Estimated by a model fitted to DFT

At the ML-predicted HSE level, the (Ni_Si + F_Si) complex in zinc-blende Si0.5Ge0.5 (an ordered alloy) shows a binding energy of the complex (isolated defects minus complex) for (F_Si–Ni_Si)′′ formed from F_Si′ + Ni_Si′ of 0.66 eV.
According to ML-estimated HSE, the (V_P + Mg_Ga) complex in gallium phosphide (GaP) has a binding energy of the complex (isolated defects minus complex) for Fermi energy at mid-gap of 0.99 eV.